Rough figures, taken from calculations and perturbed at random

{"compound": "α-Al2O3", "space_group": "R-3c, No. 167", "system": "Zr-C pair (ZrAl–CO)", "method": "approximate DFT-HSE06", "remark": "C_O–Zr_Al(-2) is lower with its parts further apart; C_O–Zr_Al(-2) has rearranged away from the named sites; the host may rearrange around C_O–Zr_Al(-2)", "transition level above valence band (-1/-2) [eV]": 7.01}